Estimates, from a fitted model

ML-estimated direct gap [eV]:
Na0.9Ag0.1Cl, 6.15
Na2TeBr6, 2.87
Zn4SiSe6, 2.72
GaHf2H6SeCl3, 3.38
I4/mcm KSe, 2.25
Ge0.7Te0.3S, 2.40
R-3m Si6As, 1.36
CrClO2, 2.30